At the ML-r2SCAN on a learned potential's paths level, migration of the S interstitial in magnesium platinum sulfide Mg<sub>2</sub>PtS<sub>4</sub> (P4<sub>1</sub>22, #91) (path: the easiest) shows a migration barrier of 0.48 eV.
At the ML-r2SCAN on a learned potential's paths level, migration of the Mn interstitial in intermetallic CaPd<sub>2</sub>Mn<sub>3</sub> (P6/mmm, #191) (path: the easiest) shows a migration barrier of 0.61 eV.
At the ML-HSE06 on a learned potential's paths level, migration of the Ba vacancy in barium molybdenum oxide BaMoO<sub>3</sub> (P4<sub>2</sub>/n, #86) (ion charge: 2, path: the easiest) shows a migration barrier of 2.94 eV.
At the ML-HSE06 on a learned potential's paths level, Te migration by the interstitial mechanism in CdZn3Te4 (P-43m) (path: the easiest) shows a migration barrier of 0.24 eV.